Predictions of a model fitted to DFT.

ML-r2SCAN meta-GGA run on HfTi5C5 [C2/m, No. 12] finished: bulk modulus K = 221 GPa
ML-r2SCAN meta-GGA run on SnNa2Al17 [Fd-3m] finished: bulk modulus K = 70 GPa